Machine-learning estimates, not calculations

estimated r2SCAN+rVV10 gives I4/mmm Pa(110) on P63/mmc Ta2AlC(0001) a work of separation of 4.6 J/m².

estimated r2SCAN+rVV10 gives a film of CdF2(111) on MgAl2O4(111) a work of separation of 2.1 J/m².

estimated r2SCAN+rVV10 gives a film of ScPt3(111) on Hf2S(0001) a work of separation of 4.8 J/m².

estimated r2SCAN+rVV10 gives a film of VH2(110) on Ti8C5(01-12) a work of separation of 3.7 J/m².